A fitted model's guesses for known or invented materials (not first-principles results):

Q: What does ML-r2SCAN give for Y2Ca3O6 (P-1, No. 2)?
A: The formation energy from the elements is -3.46 eV atom⁻¹.

Task: estimate the ML-r2SCAN result for SrCoIn4 (Cmcm, No. 63).
Answer: formation energy from the elements -0.25 eV atom⁻¹

Q: What does ML-r2SCAN give for Pr6LuSi4Ni12Hg5 (Im-3m)?
A: The formation energy from the elements is -0.49 eV atom⁻¹.

Task: estimate the ML-r2SCAN+rVV10 result for K14Er2ScAs3P6 (Immm, No. 71).
Answer: formation energy from the elements -0.74 eV atom⁻¹

Q: What does ML-r2SCAN+rVV10 give for Ba4Li3Sn3Se12 (P3)?
A: The formation energy from the elements is -1.37 eV atom⁻¹.

Task: estimate the ML-r2SCANh result for CuAgP6Se6S6 (Cm, No. 8).
Answer: formation energy from the elements -0.13 eV atom⁻¹

Q: What does ML-r2SCAN give for TiNb3V8 (P3m1, No. 156)?
A: The formation energy from the elements is -0.01 eV atom⁻¹.

Q: What does ML-r2SCAN give for La2Mo3O12 (C2/c, No. 15)?
A: The formation energy from the elements is -2.73 eV atom⁻¹.

Task: estimate the ML-r2SCAN result for Be3Cd11Te12S2 (Cmc21).
Answer: formation energy from the elements -0.58 eV atom⁻¹

Task: estimate the ML-r2SCAN+rVV10 result for HgZnS2 (Pmc21).
Answer: formation energy from the elements -0.57 eV atom⁻¹

Task: estimate the ML-r2SCAN result for Rh3Ni3AgSn4 (Pm, No. 6).
Answer: formation energy from the elements -0.25 eV atom⁻¹

Q: What does ML-r2SCAN give for Mg2Al3Pt (C2/m, No. 12)?
A: The formation energy from the elements is -0.46 eV atom⁻¹.

Task: estimate the ML-r2SCAN+rVV10 result for C12H14CoN4O6S2 (P2_1/c, No. 14).
Answer: formation energy from the elements -0.36 eV atom⁻¹

Task: estimate the ML-r2SCAN result for La3Re2O10 (I-42d).
Answer: formation energy from the elements -2.80 eV atom⁻¹

Q: What does ML-LDA give for Nb2Ni9Ag (P4/mmm)?
A: The formation energy from the elements is -0.19 eV atom⁻¹.

Q: What does ML-r2SCAN+rVV10 give for ScAlSi2O7 (P2/m, No. 10)?
A: The formation energy from the elements is -3.32 eV atom⁻¹.